A fitted model's guesses for real and hypothetical materials (not calculations)

Within ML-DFT (r2SCAN), the (211) surface of ZrScFe4Ge2 (Pmma) is found to have an E_vac − E_F of 3.92 eV.